The ML-estimated room-temperature resistivity shown by YbNiGe3 is 24.9 μΩ cm.
The ML-estimated fusion temperature shown by DyPt3Si is 1982 K.
The ML-estimated formation energy shown by Ce5Sb3 is -1.0 eV per atom.
The ML-estimated bulk modulus shown by Ir2P2Sm is 160 gigapascals.